Task: estimate the ML-DFT (r2SCAN) result for the Fe-In-Zn compound Fe2InZn3 [Fmmm].
Answer: imaginary dielectric function ε2 (interband only) at 0.5 eV 48

Task: estimate the ML-DFT (r2SCAN) result for SrMgGa2Al [I-4m2].
Answer: imaginary dielectric function ε2 (interband only) at 0.5 eV 18.3

Task: estimate the ML-DFT (r2SCAN) result for the Ca-La-Al compound CaLa5Al4 [P4/mmm].
Answer: imaginary dielectric function ε2 (interband only) at 0.5 eV 42.3

Task: estimate the ML-DFT (r2SCAN) result for the Y-Ag-Ga compound Y2AgGa3 [P3m1].
Answer: imaginary dielectric function ε2 (interband only) at 0.5 eV 11.1

Task: estimate the ML-DFT (r2SCAN) result for Zr3RuO (zirconium ruthenium oxide) [Cmcm].
Answer: imaginary dielectric function ε2 (interband only) at 0.5 eV 58

Q: What does ML-DFT (r2SCAN) give for Pr8C3PtSe4 [R3]?
A: The imaginary dielectric function ε2 (interband only) at 0.5 eV is 26.9.

Task: estimate the ML-DFT (r2SCAN) result for Ti4ZnSnN2 (titanium zinc tin nitride) [P-6m2].
Answer: imaginary dielectric function ε2 (interband only) at 0.5 eV 58

Q: What does ML-DFT (r2SCAN) give for YbZn8NiAsPd3 [I4/mmm]?
A: The imaginary dielectric function ε2 (interband only) at 0.5 eV is 92.

Q: What does ML-DFT (r2SCAN) give for the Al-Cr-Mn compound Al3Cr2Mn [P4/mmm]?
A: The imaginary dielectric function ε2 (interband only) at 0.5 eV is 42.1.

Q: What does ML-DFT (r2SCAN) give for the Ca-Li-Pd-Ga compound Ca2Li3PdGa4 [P1]?
A: The imaginary dielectric function ε2 (interband only) at 0.5 eV is 76.

Task: estimate the ML-DFT (r2SCAN) result for the Pt-Ag-Zn compound Pt3AgZn4 [Pmmm].
Answer: imaginary dielectric function ε2 (interband only) at 0.5 eV 46

Q: What does ML-DFT (r2SCAN) give for the Ta-W-Ir compound Ta6WIr [I4/mmm]?
A: The imaginary dielectric function ε2 (interband only) at 0.5 eV is 69.

Q: What does ML-DFT (r2SCAN) give for the Zn-In-Fe-Pt compound ZnIn8FePt2 [P-3m1]?
A: The imaginary dielectric function ε2 (interband only) at 0.5 eV is 112.

Q: What does ML-DFT (r2SCAN) give for Pd4SbSi [P4/mmm]?
A: The imaginary dielectric function ε2 (interband only) at 0.5 eV is 46.

Task: estimate the ML-r2SCAN+rVV10 result for Ba2HgGe2Bi5 [C2/m].
Answer: imaginary dielectric function ε2 (interband only) at 0.5 eV 65

Task: estimate the ML-DFT (r2SCAN) result for Pd6SnBi2 [P-3m1].
Answer: imaginary dielectric function ε2 (interband only) at 0.5 eV 71